Neural-network predictions (not first-principles results):

ML-r²SCAN+rVV10 predicts that a dilute Co impurity in elemental antimony in R-3m, no. 166 has a ΔH_sol (elemental solute reference) of 1.56 eV.